Estimates for ideal, clean interfaces

At the surrogate r²SCAN+rVV10 level, Cmm2 V2MoO8(010) on Fd-3m Si(110) shows a work of separation of 2.65 J/m².

At the surrogate r²SCAN+rVV10 level, P3121 IrGe4(10-11) on P6/mmm LaGa2(10-12) shows a work of separation of 2.13 J/m².

At the surrogate r²SCAN+rVV10 level, CoB (110) grown on Fe (100) shows a work of separation of 4.56 J/m².

At the surrogate r²SCAN+rVV10 level, Mg<sub>2</sub>Si (110) grown on MnTiO<sub>3</sub> (0001) shows a work of separation of 1.52 J/m².

According to surrogate r²SCAN+rVV10, Cr<sub>3</sub>C (001) grown on Rh (100) has a work of separation of 6.02 J/m².

According to surrogate r²SCAN+rVV10, Pt<sub>2</sub>Si (100) grown on WN (10-12) has a work of separation of 3.81 J/m².

At the surrogate r²SCAN+rVV10 level, the NbO (110)–Pt (111) interface (remark: this method has passed no lab check, and failed one on pairs that react) shows a work of separation of 3.92 J/m².

At the surrogate r²SCAN+rVV10 level, MgAu (110) grown on tetragonal BaTiO<sub>3</sub> (110) (remark: this method failed a lab check: work of separation) shows a work of separation of 1.15 J/m².

According to surrogate r²SCAN+rVV10, P4/mbm V3B2(110) on Fd-3m LaMg2(111) has a work of separation of 3.17 J/m².

According to surrogate r²SCAN+rVV10, R-3c LaAlO3(01-12) on Fm-3m HoN(100) has a work of separation of 1.07 J/m².

According to surrogate r²SCAN+rVV10, MoN (10-11) grown on PtGe<sub>2</sub> (010) has a work of separation of 2.23 J/m².

At the surrogate r²SCAN+rVV10 level, Tm (0001) grown on HfB<sub>2</sub> (10-11) shows a work of separation of 3.45 J/m².